ML-r²SCAN with HSE06 band edges gives the point defect Si_Ga in triclinic GaZn₃AgS₅ (P1) (at the chemical potential limit most favorable to the defect) (remark: further charges may be stable) a formation energy with Fermi level in mid gap of 0.42 eV.
an ML model of the study of a defect (r²SCAN+rVV10, against HSE06's band edges) gives the point defect Cl_Se in triclinic MoY₂Li₂Se₃O₁₅ (P-1) (remark: further charges may be stable) a defect's formation energy in mid-gap, under the growth that favours it of 1.60 eV.
an ML model of the study of a defect (r²SCAN, against HSE06's band edges) gives the point defect Coᵢ in rhombohedral ordered In₁.₅Al₀.₅O₃ (R-3) (remark: further charges may be stable) a defect's formation energy in mid-gap, under the growth that favours it of 0.82 eV.
ML-r²SCAN with HSE06 band edges gives interstitial H in Mg2Zn3SeS4 (I-4m2) (in the growth that favours it most) (remark: further charges may be stable) a formation energy with Fermi level in mid gap of 1.89 eV.
ML-r²SCAN with HSE06 band edges predicts that the point defect Yᵢ in trigonal Al₂Y₄O₉ (P-3c1) (at the chemical potential limit most favorable to the defect) (remark: further charges may be stable) has a formation energy with Fermi level in mid gap of 0.66 eV.
ML-r²SCAN+rVV10 with HSE06 band edges predicts that indium-site vanadium in tetragonal InNaPo₂ (I4/mcm) (at the chemical potential limit most favorable to the defect) (remark: further charges may be stable) has a formation energy with Fermi level in mid gap of 0.76 eV.
ML-r²SCAN+rVV10 with HSE06 band edges predicts that the point defect Cu_Cd in orthorhombic ZnCd₂Se₃ (Imm2) (at the chemical potential limit most favorable to the defect) (remark: further charges may be stable) has a formation energy with Fermi level in mid gap of 0.40 eV.
ML-r²SCAN with HSE06 band edges gives the point defect O_I in tetragonal Bi₂HoO₄I (P4/mmm) (at the chemical potential limit most favorable to the defect) (remark: further charges may be stable) a formation energy with Fermi level in mid gap of 1.27 eV.